Machine-learning estimates, not calculations

When cubic RuAl(111) on cubic TbHg(110) is calculated with ML-estimated r2SCAN+rVV10, the work of separation is 3.66 J/m².

When P213 CoSi(100) on P42/mnm V8N(110) is calculated with ML-estimated r2SCAN+rVV10, the work of separation is 4.58 J/m².

We ran ML-estimated r2SCAN+rVV10 on orthorhombic Hf3AlN(010) on B2 HoRh(100) and found that its work of separation is 4.84 J/m².

When Mg(0001) on ThO2(111) (fluorite structure) is calculated with ML-estimated r2SCAN+rVV10 (remark: this method failed a lab check: a work of adhesion's change between two substrates), the work of separation is 0.54 J/m².